amorphous Hf33C32Mg20Zr15 oxide | ML-r²SCAN (remark: a learned potential made the glass) | static dielectric constant 13.5